Estimated by a model fitted to DFT

1. orthorhombic Si2N2O, Be on Si's site next to P on Si's site: estimated HSE06 (remark: shallow levels aren't counted) transition level below conduction band (+1/0) 6.31 eV